Machine-learning estimates, not calculations

* orthorhombic YF3, vacancy-mediated N diffusion on the F sublattice, charge state -1: ML-estimated r2SCAN migration barrier 0.88 eV
* MgO (Fm-3m), Ge migration by the vacancy mechanism, rock-salt, on Mg's site, paired with a vacancy of Mg, charge -2: ML-HSE06 migration barrier 2.21 eV
* diamond-cubic Ge, vacancy-mediated Si diffusion on the Ge sublattice, charge state -2: estimated r2SCAN migration barrier 1.11 eV
* zinc blende InP, vacancy-mediated Te diffusion on the P sublattice, charge state -2: surrogate HSE06 migration barrier 2.73 eV
* tetragonal ZrO2, migration of the Re interstitial, charge state +2: ML-r2SCAN migration barrier 2.36 eV
* bulk 2H-WSe2, migration of the I interstitial, charge state +1: ML-estimated r2SCAN migration barrier 1.04 eV
* anatase TiO2, migration of the Ta interstitial, charge state +3: estimated HSE06 migration barrier 1.75 eV
* garnet Al5Y3O12, migration of the Hf interstitial, charge state +4: ML-estimated r2SCAN migration barrier 1.62 eV
* SiC (P63mc), Mn migration by the interstitial mechanism, 4H, charge +2: ML-estimated HSE06 migration barrier 2.7 eV
* α-quartz GeO2, migration of the Cr interstitial, charge state +4: surrogate r2SCAN migration barrier 0.91 eV
* rock salt TaC, vacancy-mediated In diffusion on the Ta sublattice: surrogate r2SCAN migration barrier 5 eV
* zinc blende GaSb, migration of the Si interstitial, charge state +2: estimated HSE06 migration barrier 0.99 eV
* SrTiO3 (I4/mcm), W migration by the interstitial mechanism, tetragonal, charge +4: surrogate HSE06 migration barrier 2.99 eV
* orthorhombic NiSi, vacancy-mediated Bi diffusion on the Ni sublattice: ML-predicted r2SCAN migration barrier 2.58 eV
* BeO (P63mc), Nb migration by the interstitial mechanism, wurtzite, charge +3: estimated HSE06 migration barrier 2.2 eV
* InGaZnO4 (P2/m), W migration by the interstitial mechanism, ordered crystalline, charge +3: surrogate r2SCAN migration barrier 1.22 eV
* θ-Al2O3, migration of the Ta interstitial, charge state +1: ML-HSE06 migration barrier 0.87 eV
* GaN (P63mc), Zr migration by the interstitial mechanism, wurtzite, charge +4: ML-r2SCAN migration barrier 1.71 eV
* diamond-cubic C, migration of the Be interstitial, charge state +2: estimated HSE06 migration barrier 0.9 eV
* zircon-type HfSiO4, vacancy-mediated As diffusion on the O sublattice, charge state +1: ML-r2SCAN migration barrier 2.65 eV
* In2O3 (Ia-3), Fe migration by the interstitial mechanism, bixbyite, charge 0: ML-estimated r2SCAN migration barrier 0.84 eV
* zinc blende BAs, migration of the Cu interstitial, charge state 0: ML-predicted HSE06 migration barrier 0.96 eV
* cuprite Cu2O, migration of the Ge interstitial, charge state +4: ML-predicted HSE06 migration barrier 0.88 eV
* AlAs (F-43m), W migration by the vacancy mechanism, zinc-blende, on Al's site, paired with a vacancy of Al, charge -2: ML-r2SCAN migration barrier 2.2 eV